Surrogate-model predictions

monoclinic HfO2 (space group P21/c), (Cd_Hf–Sn_Hf) defect complex by estimated HSE06 hybrid DFT (remark: shallow levels aren't counted) => transition level above valence band (-2/-4) 4.86 eV